ML estimates for known or invented materials (not simulated directly)

According to ML-DFT (r2SCAN), Y6RuSn2 [Imm2] has a heat of formation of -0.6 eV per atom.
According to ML-DFT (r2SCAN), the titanium tungsten nitride Ti25W5N29 [P4/m, tetragonal] has a heat of formation of -1.7 eV per atom.
According to ML-r²SCAN+rVV10, K2La2Ta2WO12 [C2/m, monoclinic] has a heat of formation of -3.1 eV per atom.
According to ML-DFT (r2SCAN), RbCdHfF7 [Cmcm] has a heat of formation of -3.5 eV per atom.
At the ML-hybrid DFT (HSE06) level, LiNi2GaS4 [I-4] shows a heat of formation of -0.8 eV per atom.
At the ML-DFT (r2SCAN) level, Sn4Au3 [P-43m] shows a heat of formation of -0.1 eV per atom.
At the ML-r²SCAN+U level, the barium molybdenum tungsten oxide Ba2MoWO8 [P63/mmc, hexagonal] shows a heat of formation of -2.7 eV per atom.
At the ML-DFT (r2SCAN) level, P2Ir2PdPt2Rh [Pmmm] shows a heat of formation of -0.4 eV per atom.
At the ML-DFT (r2SCAN) level, the tantalum boride Ta4B [C2/m, monoclinic] shows a heat of formation of -0.3 eV per atom.
According to ML-DFT (r2SCAN), Mn4GeAs3 [Pm-3m, cubic] has a heat of formation of -0.3 eV per atom.
At the ML-DFT (r2SCAN) level, the Ca-Ir-Ba compound Ca2Ir2Ba [C2/m, monoclinic] shows a heat of formation of -0.3 eV per atom.
At the ML-r²SCAN+rVV10 level, C3H6N14O2 [P-1, triclinic] shows a heat of formation of 0.1 eV per atom.
According to ML-r²SCAN+rVV10, the magnesium aluminum niobium nitride Mg2AlNbN4 [I-4, tetragonal] has a heat of formation of -1.3 eV per atom.
At the ML-r²SCAN+rVV10 level, Gd8In18Te18Ir2O3 [Cmc21, orthorhombic] shows a heat of formation of -1.0 eV per atom.
At the ML-DFT (r2SCAN) level, the Ru-Ni-In compound Ru2Ni3In [Cm, monoclinic] shows a heat of formation of 0.1 eV per atom.
According to ML-r²SCAN+rVV10, the barium dysprosium bismuth phosphide Ba2Dy5Bi3P2 [Pmmm, orthorhombic] has a heat of formation of -1.2 eV per atom.